Surrogate-model predictions

P63/mmc Ti2InN(0001) grown on Cmcm TlI(001) by ML-estimated r²SCAN+rVV10 (remark: this method failed a lab check: work of separation) → work of separation 1.4 J/m²
Im-3m Na(100) grown on Fm-3m Co2FeSi(100) by ML-estimated r²SCAN+rVV10 → work of separation 1.5 J/m²
Fm-3m DyH2(111) grown on R-3m KLaTe2(11-20) by ML-estimated r²SCAN+rVV10 (remark: this method failed a lab check: work of separation) → work of separation 0.8 J/m²
P63/mmc AuSn(10-11) grown on Fm-3m CaSe(100) by ML-estimated r²SCAN+rVV10 (remark: this method failed a lab check: work of separation) → work of separation 0.7 J/m²
Imm2 Cu2GeTe3(010) grown on Fm-3m VN(100) by ML-estimated r²SCAN+rVV10 → work of separation 0.7 J/m²
P4/mbm Hf3Ge2(100) on Pmn21 Cu2ZnSiS4(010) by ML-estimated r²SCAN+rVV10 (remark: this method failed a lab check: work of separation) → work of separation 2 J/m²
Fm-3m Cu(100) on C2/m As2Te3(001) by ML-estimated r²SCAN+rVV10 (remark: this method failed a lab check: work of separation) → work of separation 1.6 J/m²
P63/mmc Ru2B3(10-12) grown on Fm-3m Yb(111) by ML-estimated r²SCAN+rVV10 → work of separation 3.2 J/m²
I4/mmm Pt2Si(112) grown on P42/mnm IrO2(110) by ML-estimated r²SCAN+rVV10 → work of separation 2.1 J/m²
Fe(110) on Li2O(111) (antifluorite structure) by ML-estimated r²SCAN+rVV10 (remark: this method failed a lab check: a work of adhesion's change between two substrates) → work of separation 0.8 J/m²
P63/mmc Ti(10-11) grown on Fm-3m K2PtCl6(111) by ML-estimated r²SCAN+rVV10 (remark: this method failed a lab check: work of separation) → work of separation 2.3 J/m²
TiN(001) on NbO(110) (niobium monoxide structure) by ML-estimated r²SCAN+rVV10 (remark: this method has passed no lab check, and failed one on pairs that react) → work of separation 2.4 J/m²